Estimated by a model fitted to DFT

ceria(111) with a FeNi(101) overlayer by ML-estimated r2SCAN+rVV10 (remark: this method failed a lab check: work of separation) => separation work 2.19 J m⁻²